Provenance: each value below was estimated by a machine-learned model emulating the named method, and none was calculated or measured. Some random noise has been added.

At the ML-predicted HSE06 hybrid DFT level, the pairing energy (neutral defects, positive if bound) for yttrium replacing aluminum complexed with manganese at an interstitial site in alpha-Al<sub>2</sub>O<sub>3</sub> is 0.8 eV.
System: Bi(0001) on Pd₂Si(0001) (Fe2P structure) with an amount of H equivalent to 3/4 ML between them (remark: this method has passed no lab check, and failed one on pairs that react); functional: ML-predicted r2SCAN+rVV10; interfacial work of separation: 0.8 J/m^2.
What does ML-predicted r2SCAN meta-GGA give for the interfacial dopant segregation energy of substitutional Te at an interface site in the V/SiGe(110) stack (remark: an idealized interface)? -2.35 eV.
We consider a complex of a substitutional Ag impurity at the Ge site and the Co interstitial in zinc-blende Si<sub>0.5</sub>Ge<sub>0.5</sub> (F-43m, No. 216, ordered alloy structure), for which the ML-predicted HSE06 hybrid DFT binding energy (positive if they attract) (between neutral defects) is 1.9 eV.
Applied to the Os/Si(100) interface with In on the Si sublattice (remark: an idealized interface), ML-predicted r2SCAN meta-GGA gives the bulk-to-interface segregation energy as -2.15 eV.
The ML-predicted HSE06 hybrid DFT data give the binding energy (positive if they attract) (between neutral defects) for the niobium-ruthenium pair (Nb_Ge–Ru_Ge) in Ge as 1.8 eV.
Evaluating the interfacial work of separation (both surfaces relaxed, impurity retained by the one that binds it more strongly) for Os(0001) deposited over 6.6 N atoms per square nanometre on Ta₂C(011̄2) (anti-CdI2 structure) (remark: this method has passed no lab check, and failed one on pairs that react) with ML-predicted r2SCAN+rVV10 gives 3.2 J/m^2.
The ML-predicted HSE06 hybrid DFT result for the cluster binding energy (isolated neutral vacancy and dopants minus the neutral cluster) of a vacancy whose nearest neighbours include one Se and three N in diamond-cubic Ge (Fd-3m) is 7.87 eV.
For the (Bᵢ–Scᵢ) defect complex in 2H-WSe₂ (P6₃/mmc), the ML-predicted HSE06 hybrid DFT binding energy Eb for neutral pair from neutral constituents (positive if bound) is 1.5 eV.
With the ML-predicted HSE06 hybrid DFT functional, the association energy (positive if bound) for neutral defects for an O-site vacancy complexed with the Li interstitial in alpha-Al₂O₃ (R3̄c) works out to 1.93 eV.
